Estimated by a model fitted to DFT

We ran surrogate r2SCAN+rVV10 on I4/mcm Ta2Si(211) on R-3m B6As(10-11) (remark: this method failed a lab check: work of separation) and found that its ideal work of separation (W_sep) is 3.5 J m⁻².
When a hexagonal NbN(10-10)/body-centered tetragonal In(001) junction is calculated with surrogate r2SCAN+rVV10, the ideal work of separation (W_sep) is 1.3 J m⁻².
We ran surrogate r2SCAN+rVV10 on an orthorhombic YGe(111)/cubic LuS(100) junction and found that its ideal work of separation (W_sep) is 1.1 J m⁻².
We ran surrogate r2SCAN+rVV10 on a hexagonal WC(10-10)/monoclinic XeF4(10-2) junction (remark: this method failed a lab check: work of separation) and found that its ideal work of separation (W_sep) is 0.9 J m⁻².
We ran surrogate r2SCAN+rVV10 on Be(0001)/PdCoO2(01−12) (remark: this method has passed no lab check, and failed one on pairs that react) and found that its separation work is 2.8 J m⁻².
We ran surrogate r2SCAN+rVV10 on Zr(0001)/HfC(110) (remark: this method has passed no lab check, and failed one on pairs that react) and found that its separation work is 4.8 J m⁻².
We ran surrogate r2SCAN+rVV10 on an orthorhombic CrB(111)/rock-salt MgO(100) junction (remark: this method failed a lab check: work of separation) and found that its ideal work of separation (W_sep) is 0.7 J m⁻².
When a rutile IrO2(110)/cubic RbCaF3(100) junction is calculated with surrogate r2SCAN+rVV10 (remark: this method failed a lab check: work of separation), the ideal work of separation (W_sep) is 1.6 J m⁻².
When a hexagonal Hf5Ge3(0001)/fcc Au(111) junction is calculated with surrogate r2SCAN+rVV10, the ideal work of separation (W_sep) is 3.6 J m⁻².
When Zr(0001)/Ta2C(0001) is calculated with surrogate r2SCAN+rVV10 (remark: this method has passed no lab check, and failed one on pairs that react), the separation work is 4.6 J m⁻².
We ran surrogate r2SCAN+rVV10 on a body-centered tetragonal In(110)/orthorhombic Ba2ZnAs2(010) junction (remark: this method failed a lab check: work of separation) and found that its ideal work of separation (W_sep) is 0.8 J m⁻².
When an orthorhombic TiSi(110)/rhombohedral RhF3(10-14) junction is calculated with surrogate r2SCAN+rVV10 (remark: this method failed a lab check: work of separation), the ideal work of separation (W_sep) is 3.9 J m⁻².
When Pt3Sn(111)/La-ended La2SiO5(010) is calculated with surrogate r2SCAN+rVV10 (remark: this method failed a lab check: a work of adhesion's change between two substrates), the separation work is 1 J m⁻².
We ran surrogate r2SCAN+rVV10 on Pm-3m CuAu3(100) on P42/mnm IrO2(110) and found that its ideal work of separation (W_sep) is 2.2 J m⁻².
When R-3 Pd20Te7(01-12) on I4/mcm Ta2Ni(101) is calculated with surrogate r2SCAN+rVV10, the ideal work of separation (W_sep) is 4.1 J m⁻².
When a tetragonal TiH2(112)/cubic CaF2(111) junction is calculated with surrogate r2SCAN+rVV10 (remark: this method failed a lab check: work of separation), the ideal work of separation (W_sep) is 0.7 J m⁻².
When a cubic NiAl(111)/hexagonal ScTe(10-13) junction is calculated with surrogate r2SCAN+rVV10, the ideal work of separation (W_sep) is 2.7 J m⁻².
We ran surrogate r2SCAN+rVV10 on a hexagonal Tc(10-10)/orthorhombic ZrSi(001) junction and found that its ideal work of separation (W_sep) is 3.9 J m⁻².
We ran surrogate r2SCAN+rVV10 on Al(001)/diamond-type C(110) (remark: this method failed its lab check) and found that its separation work is 4.2 J m⁻².
When a hexagonal Hf3Al3C5(0001)/orthorhombic BaMgF4(010) junction is calculated with surrogate r2SCAN+rVV10 (remark: this method failed a lab check: work of separation), the ideal work of separation (W_sep) is 1 J m⁻².
When an AuCu3-type TmIn3(111)/hexagonal TaB2(10-12) junction is calculated with surrogate r2SCAN+rVV10, the ideal work of separation (W_sep) is 2.8 J m⁻².
We ran surrogate r2SCAN+rVV10 on Rh(111)/SrF2(110) (remark: this method failed a lab check: a work of adhesion's change between two substrates) and found that its separation work is 0.6 J m⁻².
When a cubic CoSi2(110)/cubic TaIr3(110) junction is calculated with surrogate r2SCAN+rVV10, the ideal work of separation (W_sep) is 5.1 J m⁻².
When Pm-3m NbRh3(111) on Pm-3m VTc(111) is calculated with surrogate r2SCAN+rVV10, the ideal work of separation (W_sep) is 4.6 J m⁻².